Estimated by a model fitted to DFT

We ran ML-predicted HSE06 on a Mn atom at an interstitial site beside substitutional P on the Hf sublattice in monoclinic HfO2 in P21/c and found that its binding energy (Fermi level at the conduction band's bottom) is 0.9 eV.